Machine-learning estimates, not calculations

Fm-3m Co(100) on P63/mmc NiAs(10-10) | ML-estimated r2SCAN+rVV10 | work of separation 2.79 J/m²